TlLiFr2Cl6 (Fm-3m, #225) / ML-r2SCAN+rVV10 / formation energy per atom -1.79 eV per atom
ZnFeAl4O8 (F-43m) / ML-r2SCAN+U and HSE06 / static relative permittivity 9.3